Surrogate-model predictions

estimated HSE06 predicts that one Be atom in place of a host Hf atom paired with interstitial C at nearest-neighbour distance in monoclinic HfO2 (space group P21/c) has a binding energy when E_F lies at the host's own trapped hole's level of 1.8 eV.